Machine-learning estimates, not calculations

Within surrogate r2SCAN+rVV10, the cubic ZrRu(110)/tetragonal PdS(101) interface (remark: this method failed a lab check: work of separation) is found to have a work of interfacial separation of 3.1 J/m^2.

the hexagonal HfB2(0001)/cubic YRh2(111) interface was studied in surrogate r2SCAN+rVV10, where its work of interfacial separation equals 5.4 J/m^2.

Li(110) in contact with NiSi2(110) was studied in surrogate r2SCAN+rVV10 (remark: this method has passed no lab check, and failed one on pairs that react), where its work of separation (WoS) equals 2 J/m^2.

Within surrogate r2SCAN+rVV10, Bi(0001) in contact with Ta2O5(100) (remark: this method failed a lab check: a work of adhesion's change between two substrates) is found to have a work of separation (WoS) of 0.3 J/m^2.

Pnma ThSe2(001) on Fm-3m Li2O(111) was studied in surrogate r2SCAN+rVV10, where its work of interfacial separation equals 0.8 J/m^2.

Within surrogate r2SCAN+rVV10, Nb(110) in contact with MgWO4(−111) (remark: this method failed a lab check: a work of adhesion's change between two substrates) is found to have a work of separation (WoS) of 2.1 J/m^2.

Within surrogate r2SCAN+rVV10, Fm-3m LiF(100) on R-3m KDyS2(10-14) is found to have a work of interfacial separation of 0.5 J/m^2.

Ga(010) in contact with ε-TaN-structured TaN(10−11) was studied in surrogate r2SCAN+rVV10 (remark: this method has passed no lab check, and failed one on pairs that react), where its work of separation (WoS) equals 2.2 J/m^2.

Within surrogate r2SCAN+rVV10, Ce(001) on Nb2O5(111) (B-type pentoxide structure) (remark: this method failed a lab check: a work of adhesion's change between two substrates) is found to have a work of separation (WoS) of 2.6 J/m^2.

Within surrogate r2SCAN+rVV10, C2/m BiSe2(10-1) on P4/nmm LaOF(101) is found to have a work of interfacial separation of 0.5 J/m^2.

the cubic VTc(110)/hexagonal Hf(10-10) interface was studied in surrogate r2SCAN+rVV10, where its work of interfacial separation equals 4.6 J/m^2.

Within surrogate r2SCAN+rVV10, C2/m Lu2Si2O7(110) on P-31m CdAs2O6(10-11) is found to have a work of interfacial separation of 1.1 J/m^2.

the tetragonal TiGa3(101)/monoclinic TaTe2(20-1) interface was studied in surrogate r2SCAN+rVV10, where its work of interfacial separation equals 1 J/m^2.

Within surrogate r2SCAN+rVV10, the cubic Pt(110)/cubic ZnSe(100) interface (remark: this method failed a lab check: work of separation) is found to have a work of interfacial separation of 1.9 J/m^2.

the orthorhombic PtSi(101)/monoclinic NbAs2(001) interface was studied in surrogate r2SCAN+rVV10, where its work of interfacial separation equals 2.8 J/m^2.

the cubic NbO(110)/tetragonal Ba2ZnN2(110) interface was studied in surrogate r2SCAN+rVV10 (remark: this method failed a lab check: work of separation), where its work of interfacial separation equals 1.7 J/m^2.

Within surrogate r2SCAN+rVV10, the tetragonal In(101)/cubic RuSi(100) interface (remark: this method failed a lab check: work of separation) is found to have a work of interfacial separation of 2.2 J/m^2.

Within surrogate r2SCAN+rVV10, the trigonal Ba5Nb4O15(0001)/cubic Mg2GeO4(111) interface is found to have a work of interfacial separation of 2 J/m^2.

the monoclinic Nb2Se3(10-1)/tetragonal CaWO4(001) interface was studied in surrogate r2SCAN+rVV10 (remark: this method failed a lab check: work of separation), where its work of interfacial separation equals 0.4 J/m^2.

the hexagonal V2AlC(0001)/hexagonal BaAgSb(10-10) interface was studied in surrogate r2SCAN+rVV10 (remark: this method failed a lab check: work of separation), where its work of interfacial separation equals 1.7 J/m^2.

Within surrogate r2SCAN+rVV10, the tetragonal Zr3Te(110)/cubic ZnAl2O4(110) interface (remark: this method failed a lab check: work of separation) is found to have a work of interfacial separation of 2.9 J/m^2.

Within surrogate r2SCAN+rVV10, the hexagonal Hf(10-10)/cubic LuIr2(100) interface is found to have a work of interfacial separation of 5.1 J/m^2.

Within surrogate r2SCAN+rVV10, the hexagonal Pd2Si(10-10)/trigonal SrMg2Bi2(10-11) interface (remark: this method failed a lab check: work of separation) is found to have a work of interfacial separation of 1.4 J/m^2.

Within surrogate r2SCAN+rVV10, Pm-3m YbHg(100) on P63mc CdSe(11-20) (remark: this method failed a lab check: work of separation) is found to have a work of interfacial separation of 1.9 J/m^2.

Sc(0001) in contact with polar orthorhombic hafnia-structured ZrO2(110) was studied in surrogate r2SCAN+rVV10 (remark: this method failed a lab check: a work of adhesion's change between two substrates), where its work of separation (WoS) equals 2.4 J/m^2.

Within surrogate r2SCAN+rVV10, the tetragonal AlInP2(100) [zincblende (110)]/tetragonal ThOS(001) interface is found to have a work of interfacial separation of 0.9 J/m^2.

P-62m TaN(10-10) on I-42d CuAlS2(101) was studied in surrogate r2SCAN+rVV10 (remark: this method failed a lab check: work of separation), where its work of interfacial separation equals 2.2 J/m^2.

Within surrogate r2SCAN+rVV10, the cubic AcH2(111)/hexagonal LiO(10-10) interface (remark: this method failed a lab check: work of separation) is found to have a work of interfacial separation of 1.3 J/m^2.

Within surrogate r2SCAN+rVV10, I4/m Ti5Te4(110) on R-3m Bi2Se3(0001) (remark: this method failed a lab check: work of separation) is found to have a work of interfacial separation of 0.5 J/m^2.

I-42d MgGeP2(001) on Fm-3m KH(100) was studied in surrogate r2SCAN+rVV10, where its work of interfacial separation equals 1.1 J/m^2.

Within surrogate r2SCAN+rVV10, La(111) in contact with Ti-terminated Ti2GaC(0001) (remark: this method has passed no lab check, and failed one on pairs that react) is found to have a work of separation (WoS) of 2.8 J/m^2.

the tetragonal AgGaS2(110)/orthorhombic Ca3VN3(001) interface was studied in surrogate r2SCAN+rVV10, where its work of interfacial separation equals 1.6 J/m^2.